Task: estimate the ML-r²SCAN+rVV10 with HSE06 band edges result for the BiOF(001) (P4/nmm)/Sr3V2O8(01-12) (R-3m) interface.
Answer: valence-band offset (BiOF minus Sr3V2O8) 0.02 eV

Task: estimate the ML-r²SCAN+rVV10 with HSE06 band edges result for the Cu2SiSe3(010) (Cc)/CaF2(110) (Fm-3m) interface, coincidence cell 2.
Answer: valence-band offset (Cu2SiSe3 minus CaF2) 5.72 eV